Properties predicted by machine learning for real and hypothetical materials.

At the ML-r2SCAN+rVV10 with HSE06 band edges level, SrZn₂As₂(0001)/rhombohedral lanthanum aluminate (112̄0) shows a valence band step from LaAlO₃ to SrZn₂As₂ of 3.65 eV.
According to ML-r2SCAN+rVV10 with HSE06 band edges, lanthanum oxyorthosilicate (010)/CaIr₂P₂(101̄0) has a valence band step from CaIr₂P₂ to La₂SiO₅ of -3.71 eV.
At the ML-r2SCAN+rVV10 with HSE06 band edges level, Fm-3m LiCl(100) on R-3m KNdTe2(0001) (remark: 4f levels left out) shows a valence band step from KNdTe₂ to LiCl of -5.40 eV.
According to ML-r2SCAN+rVV10 with HSE06 band edges, Pa-3 MgSe2(110) on Fd-3m Si(100), fit 4 has a valence band step from Si to MgSe₂ of -0.91 eV.